Predictions of a model fitted to DFT for known or invented materials (not calculations)

Formula	Functional	Result
P-43m Cu3NbS4(110) on I-4 Cu2ZnSnS4(100)	ML-r2SCAN+rVV10 with HSE06 band edges	VBO (Cu3NbS4 − Cu2ZnSnS4) -0.06 eV
ZnGa2O4(111)/Cr2O3(01-12), lattice match 2	ML-r2SCAN+rVV10 with HSE06 band edges	VBO (ZnGa2O4 − Cr2O3) -0.62 eV